crystal, space group, method, energy change from FM to the most stable non-FM ordering [meV per magnetic atom]
HfFe11Co4Be32, F-43m, ML-r2SCAN meta-GGA, 37
Co2Mg6Zn, Immm, ML-r2SCAN meta-GGA, -5
Co4NiEu, "Pmmm, #47", ML-r2SCAN meta-GGA, -75
Mn6SiS4, "I4/mmm, #139", ML-r2SCAN+rVV10, -260
Na4Co5O10, P-1, ML-r2SCAN+U+rVV10, -5
CoMoB2, "I41md, #109", ML-r2SCAN meta-GGA, -2
MnAg2, P4/nmm, ML-r2SCAN meta-GGA, -102
MnPt6Au2, "Fm-3m, #225", ML-r2SCAN meta-GGA, -13
CoTe2O7, "C2/c, #15", ML-r2SCAN meta-GGA, -8
Co2Al9Sc14Si4, "Immm, #71", ML-revTPSS, -1
Mg3Fe4Ca, "P4/mmm, #123", ML-r2SCAN meta-GGA, 4
Tl3Fe3As2CO12, P21/c, ML-r2SCAN+U, -128